InGaAs (In fraction 0.375)/AlAsSb (Sb fraction 0.25) heterojunction on a (110) GaAs₀.₃₁₂₅Sb₀.₆₈₇₅ substrate by ML-HSE06 + SOC (remark: this method failed a lab check) => conduction band offset (second layer relative to the first layer) 0.98 eV
InAlP (In fraction 0.8125)/AlAs heterojunction on a (001) GaAs₀.₈₁₂₅P₀.₁₈₇₅ substrate by ML-HSE06 + SOC (remark: this method failed a lab check) => conduction band offset (second layer relative to the first layer) -0.03 eV
Cd₀.₂₅Mg₀.₇₅S₀.₉₃₇₅Se₀.₀₆₂₅/Al₀.₃₇₅Ga₀.₆₂₅As₀.₆₂₅Sb₀.₃₇₅ heterojunction on a (110) Ge substrate by ML-HSE06 + SOC (remark: this method failed a lab check) => conduction band offset (second layer relative to the first layer) 0.10 eV
InAsP (P fraction 0.0625)/In₀.₆₈₇₅Al₀.₁₂₅Ga₀.₁₈₇₅As heterojunction on a (001) In₀.₂₅Al₀.₇₅Sb substrate by ML-HSE06 + SOC (remark: this method failed a lab check) => conduction band offset (second layer relative to the first layer) 0.13 eV
InAlSb (In fraction 0.375)/AlAsSb (Sb fraction 0.875) heterojunction on a (001) GaSb substrate by ML-HSE06 + SOC (remark: this method failed a lab check) => conduction band offset (second layer relative to the first layer) -0.04 eV
Al0.875Ga0.125P/AlAs0.25P0.75 on GaP(110) by ML-HSE06 + SOC (remark: this method failed a lab check) => conduction band offset (second layer relative to the first layer) -0.10 eV
In₀.₁₈₇₅Ga₀.₈₁₂₅As₀.₃₁₂₅Sb₀.₆₈₇₅/GaAsSb (Sb fraction 0.9375) heterojunction on a (001) AlSb substrate by ML-HSE06 + SOC (remark: this method failed a lab check) => conduction band offset (second layer relative to the first layer) 0.27 eV
Hg0.6875Zn0.3125Te/Zn0.5Mg0.5Te on MgSe0.375Te0.625(001) by ML-HSE06 + SOC (remark: this method failed a lab check) => conduction band offset (second layer relative to the first layer) 1.39 eV
AlAsP (P fraction 0.0625)/In₀.₅Al₀.₅As₀.₅₆₂₅P₀.₄₃₇₅ heterojunction on a (001) GaAs substrate by ML-HSE06 + SOC (remark: this method failed a lab check) => conduction band offset (second layer relative to the first layer) 0.13 eV
Ge/Si0.8125Sn0.1875 on Si0.59Ge0.41(001) by ML-HSE06 + SOC (remark: this method failed a lab check) => conduction band offset (second layer relative to the first layer) -0.38 eV
AlAsSb (Sb fraction 0.5)/Hg₀.₃₁₂₅Cd₀.₁₈₇₅Mg₀.₅Se heterojunction on a (001) Zn₀.₃₇₅Cd₀.₆₂₅Se substrate by ML-HSE06 + SOC (remark: this method failed a lab check) => conduction band offset (second layer relative to the first layer) -0.93 eV
InAsP (P fraction 0.375)/In₀.₅Al₀.₅As₀.₃₇₅P₀.₆₂₅ heterojunction on a (001) GaAs substrate by ML-HSE06 + SOC (remark: this method failed a lab check) => conduction band offset (second layer relative to the first layer) 0.69 eV
GaSb/In₀.₈₁₂₅Al₀.₀₆₂₅Ga₀.₁₂₅P heterojunction on a (110) AlP₀.₂₅As₀.₇₅ substrate by ML-HSE06 + SOC (remark: this method failed a lab check) => conduction band offset (second layer relative to the first layer) 0.11 eV
GeSn (Sn fraction 0.125)/Se₀.₉₀₆₂₅Al₀.₀₉₃₇₅ heterojunction on a (110) AlAs₀.₅P₀.₅ substrate by ML-HSE06 + SOC (remark: this method failed a lab check) => conduction band offset (second layer relative to the first layer) 0.18 eV
InAs/In0.0625Ga0.9375Sb on In0.25Al0.75As(001) by ML-HSE06 + SOC (remark: this method failed a lab check) => conduction band offset (second layer relative to the first layer) 0.88 eV
InP/In₀.₁₈₇₅Al₀.₈₁₂₅As₀.₅₆₂₅Sb₀.₄₃₇₅ heterojunction on a (001) InP substrate by ML-HSE06 + SOC (remark: this method failed a lab check) => conduction band offset (second layer relative to the first layer) 0.68 eV
Al0.5Ga0.5As0.3125P0.6875/AlAs0.875Sb0.125 on AlAs(001) by ML-HSE06 + SOC (remark: this method failed a lab check) => conduction band offset (second layer relative to the first layer) 0.06 eV
In0.1875Ga0.8125As/Al0.4375Ga0.5625As0.5Sb0.5 on InP(001) by ML-HSE06 + SOC (remark: this method failed a lab check) => conduction band offset (second layer relative to the first layer) 0.81 eV
GaAsP (P fraction 0.0625)/Ge heterojunction on a (001) GaAs₀.₈₁₂₅P₀.₁₈₇₅ substrate by ML-HSE06 + SOC (remark: this method failed a lab check) => conduction band offset (second layer relative to the first layer) -0.02 eV
GaAs/In₀.₄₃₇₅Al₀.₁₈₇₅Ga₀.₃₇₅As heterojunction on a (001) GaAs substrate by ML-HSE06 + SOC (remark: this method failed a lab check) => conduction band offset (second layer relative to the first layer) -0.16 eV
In₀.₁₈₇₅Al₀.₈₁₂₅As₀.₅P₀.₅/Hg₀.₁₂₅Zn₀.₈₇₅S₀.₈₇₅Se₀.₁₂₅ heterojunction on a (001) GaAs substrate by ML-HSE06 + SOC (remark: this method failed a lab check) => conduction band offset (second layer relative to the first layer) -0.24 eV
GaAs/Si₀.₆₅₆₂₅Ge₀.₂₁₈₇₅Sn₀.₁₂₅ heterojunction on a (001) GaAs substrate by ML-HSE06 + SOC (remark: this method failed a lab check) => conduction band offset (second layer relative to the first layer) -0.19 eV
AlSb/GaP0.375Sb0.625 on GaSb(001) by ML-HSE06 + SOC (remark: this method failed a lab check) => conduction band offset (second layer relative to the first layer) -0.67 eV
AlGaN (Al fraction 0.4375)/InAlN (In fraction 0.125) heterojunction on a (101̄0) AlN substrate by ML-HSE06 + SOC (remark: this method failed a lab check) => conduction band offset (second layer relative to the first layer) 0.01 eV
Hg₀.₆₈₇₅Zn₀.₃₁₂₅Se₀.₁₂₅Te₀.₈₇₅/CdMgTe (Cd fraction 0.6875) heterojunction on a (001) CdTe substrate by ML-HSE06 + SOC (remark: this method failed a lab check) => conduction band offset (second layer relative to the first layer) 1.10 eV
InGaAs (In fraction 0.25)/In₀.₅Ga₀.₅As₀.₅P₀.₅ heterojunction on a (001) InP substrate by ML-HSE06 + SOC (remark: this method failed a lab check) => conduction band offset (second layer relative to the first layer) 0.20 eV
Al0.0625Ga0.9375As0.5625Sb0.4375/In0.5625Ga0.4375As on InP(001) by ML-HSE06 + SOC (remark: this method failed a lab check) => conduction band offset (second layer relative to the first layer) -0.49 eV
SiGe (Ge fraction 0.03125)/SiGe (Ge fraction 0.59375) heterojunction on a (110) Si substrate by ML-HSE06 + SOC (remark: this method failed a lab check) => conduction band offset (second layer relative to the first layer) 0.12 eV
GaAs/MgS0.5Se0.5 on GaAs(001) by ML-HSE06 + SOC (remark: this method failed a lab check) => conduction band offset (second layer relative to the first layer) 0.44 eV
InAs/AlAsP (P fraction 0.0625) heterojunction on a (001) InP substrate by ML-HSE06 + SOC (remark: this method failed a lab check) => conduction band offset (second layer relative to the first layer) 0.77 eV
InAlN (In fraction 0.25)/ZnO heterojunction on a (0001) Al₀.₁₈₇₅Ga₀.₈₁₂₅N substrate by ML-HSE06 + SOC (remark: this method failed a lab check) => conduction band offset (second layer relative to the first layer) -0.47 eV
Si0.46875Ge0.53125/Si0.96875Ge0.03125 on Ge(110) by ML-HSE06 + SOC (remark: this method failed a lab check) => conduction band offset (second layer relative to the first layer) -0.32 eV